ML-r²SCAN+U predicts that Na2MgMnF6 in R3 has a hole eff. mass of 24.8 m₀.